Surrogate-model predictions

compound & symmetry & system & functional & result \\
\hline
α-Al2O3 & - & Se substituting for O directly beside Zn occupying one Al site & estimated HSE06 & binding energy of the complex formed via Se_O(+3) + Zn_Al(+1) → Se_O–Zn_Al(+4) 1.62 eV \\
zircon-type ZrSiO4 & - & first-neighbour pair formed by an empty O lattice site and the Ca_Si substitutional defect & ML-estimated HSE06 & binding energy (positive if they attract) (between neutral defects) 6.83 eV \\
HfZrO4 & Pc & B_Hf-Cu_i pair, an ordered alloy & estimated HSE06 & binding energy (positive if they attract) (B_Hf(-1) + Cu_i(+1) → B_Hf–Cu_i(0)) 1.44 eV \\
hexagonal La2O3 & - & extra O atom between lattice sites next to the Sn-on-La substitution & ML-predicted HSE06 & association energy for Sn_La(-3) + O_i(-2) → Sn_La–O_i(-5) -0.31 eV \\
monoclinic HfO2 & P21/c & aluminum in place of one hafnium atom paired with a Sr_Hf substitution & estimated HSE06 & complex binding energy for total charge -1 1.77 eV \\
InGaZnO4 & P2/m & one F atom in an interstitial position next to one Na atom in an interstitial position, an ordered alloy & ML-predicted HSE06 & binding energy for F_i(-1) + Na_i(+1) → F_i–Na_i(0) 0.68 eV \\
wurtzite ZnO & P63mc & B_Zn-P_O complex & surrogate HSE06 & binding energy (positive if they attract) (B_Zn(+1) + P_O(+1) → B_Zn–P_O(+2)) 0.54 eV \\
silicon & - & F on Si's site next to interstitial Li & estimated HSE06 & binding energy of the +2 complex 0.45 eV \\
bixbyite Sc2O3 & - & Sn on the Sc site beside a N_O substitution & ML-HSE06 & binding energy (positive if they attract) (N_O(0) + Sn_Sc(+1) → N_O–Sn_Sc(+1)) 0.36 eV \\
wurtzite GaN & - & La_Ga substitution next to a copper atom at an interstitial site & ML-predicted HSE06 & binding energy in the neutral charge state 0.33 eV \\
rutile SnO2 & P42/mnm & C on Sn's site next to Sc on Sn's site & ML-estimated HSE06 & binding energy when E_F lies at mid-gap 0.52 eV \\
monoclinic ZrO2 & P21/c & In on the Zr sublattice and Be at a site normally held by Zr on neighbouring sites & estimated HSE06 & binding energy of the pair in charge state +1 1.15 eV \\
zinc-blende SiGe & - & As at a Ge site paired with C in place of one Si atom, an ordered alloy & ML-predicted HSE06 & binding energy (Fermi level at the valence band's top) -0.33 eV \\
cubic diamond (C) & - & interstitial Cr next to interstitial Na & surrogate HSE06 & binding energy associated with Cr_i(0) + Na_i(+1) → Cr_i–Na_i(+1) 1.2 eV \\
zinc-blende GaP & - & N on P's site next to interstitial F & surrogate HSE06 & binding energy (positive if they attract) (Fermi level at the conduction band's bottom) 0.31 eV \\
β-Ga2O3 & - & Ni_Ga-Na_i complex & ML-estimated HSE06 & binding energy with the Fermi level at the conduction band's bottom 0.65 eV \\
zinc-blende InP & - & Se occupying one P site paired with F on the P sublattice at nearest-neighbour distance & estimated HSE06 & binding energy of the pair in charge state +1 0.48 eV \\
4H-SiC & - & Mn_i interstitial beside phosphorus in place of one carbon atom & ML-estimated HSE06 & binding energy evaluated at the conduction band's bottom 0.64 eV \\
alpha-quartz SiO2 & - & Ag_Si substitution paired with calcium in place of one silicon atom & surrogate HSE06 & binding energy for Ag_Si(-3) + Ca_Si(-2) → Ag_Si–Ca_Si(-5) -2.38 eV \\
2H-MoS2 & P63/mmc & B on Mo's site next to interstitial Cu & estimated HSE06 & binding energy in the neutral charge state 2.09 eV \\
h-BN & P63/mmc & Ti on the B site beside O substituting for N & ML-HSE06 & energy released by the reaction O_N(+1) + Ti_B(-1) → O_N–Ti_B(0) 2.91 eV \\
cubic In2O3 & - & 1NN complex of Na occupying one In site with the P_O substitutional defect & ML-predicted HSE06 & charge-conserving binding energy for Na_In(-1) + P_O(+5) → Na_In–P_O(+4) 4.85 eV \\
2H-WS2 & - & complex of substitutional Ca on the W sublattice and an O atom occupying a S site & ML-HSE06 & fixed-charge binding energy (q = -1) 0.96 eV \\
β-Si3N4 & - & nearest-neighbor pair of substitutional phosphorus on the silicon sublattice and substitutional germanium on the silicon sublattice & ML-estimated HSE06 & binding energy (positive if they attract) (Fermi level at the conduction band's bottom) -1.52 eV \\
rutile GeO2 & P42/mnm & Ag_Ge-Si_Ge complex & ML-predicted HSE06 & binding energy associated with Ag_Ge(+1) + Si_Ge(0) → Ag_Ge–Si_Ge(+1) 0.33 eV \\
wurtzite BeO & P63mc & one H atom in an interstitial position directly beside an extra C atom between lattice sites & ML-estimated HSE06 & binding energy (positive if they attract) (between neutral defects) 3.17 eV \\
fluorite CeO2 & - & Li on Ce's site next to interstitial O & surrogate HSE06 & stabilization energy of the pair in Li_Ce(0) + O_i(0) → Li_Ce–O_i(0) 1.71 eV \\
zinc-blende AlAs & - & Ca in place of one Al atom paired with a vacancy on the Al site & surrogate HSE06 & energy gain upon Ca_Al(-1) + v_Al(-3) → Ca_Al–v_Al(-4) -0.7 eV \\